{"formula": "MoLaN3", "sg": "No. 6", "xc": "ML-r²SCAN", "cV(298 K) [J g⁻¹ K⁻¹]": 0.34}
{"formula": "C6H12N2O8", "sg": "No. 14", "case": "at 300 K", "xc": "ML-r2SCAN+U", "heat-capacity-weighted anharmonic phonon linewidth as a percentage of frequency": 6.1}
{"formula": "Mo6InZrLuS10", "sg": "No. 166", "xc": "ML-r²SCAN", "estimated bandgap volume deformation potential αV [eV]": 2.0}
{"formula": "CrPb2Br6", "sg": "No. 148", "xc": "ML-r2SCAN+U+rVV10", "hole density-of-states effective mass [m0]": 6}